Surrogate-model predictions

PdCoO2(01-12) (R-3m) covered by PrHg(110) (Pm-3m) by surrogate r2SCAN+rVV10 -> work of separation 2.7 J/m²
Pd(001) on TaN(001) (rock salt structure) by surrogate r2SCAN+rVV10 (remark: this method has passed no lab check, and failed one on pairs that react) -> work of separation 3.7 J/m²
AlAs(100) (F-43m) covered by Co2FeGa(100) (Fm-3m) by surrogate r2SCAN+rVV10 (remark: this method failed a lab check: work of separation) -> work of separation 2.8 J/m²
CoCr2O4(111) (Fd-3m) covered by ZrTe3(001) (P21/m) by surrogate r2SCAN+rVV10 (remark: this method failed a lab check: work of separation) -> work of separation 0.6 J/m²
TiTc(100) (Pm-3m) covered by CuTe(001) (Pmmn) by surrogate r2SCAN+rVV10 -> work of separation 2.1 J/m²
AgInSe2(110) (I-42d) covered by TmN(100) (Fm-3m) by surrogate r2SCAN+rVV10 -> work of separation 0.6 J/m²
NbTe2(20-1) (C2/m) covered by Nb3Au(111) (Pm-3n) by surrogate r2SCAN+rVV10 -> work of separation 2.4 J/m²
TiO2(110) (P42/mnm) covered by Te(10-10) (P3121) by surrogate r2SCAN+rVV10 -> work of separation 0.3 J/m²
Pnma SrZrO3(001) on P4mm PbTiO3(100) by surrogate r2SCAN+rVV10 -> work of separation 2 J/m²
I41/amd Sn(101) on Pm-3m SrTl(110) by surrogate r2SCAN+rVV10 -> work of separation 1.3 J/m²
Fm-3m Ag(110) on R-3m RbHoSe2(11-20) by surrogate r2SCAN+rVV10 (remark: this method failed a lab check: work of separation) -> work of separation 0.9 J/m²
PdCoO2(0001) (R-3m) covered by YAg(111) (Pm-3m) by surrogate r2SCAN+rVV10 -> work of separation 4.8 J/m²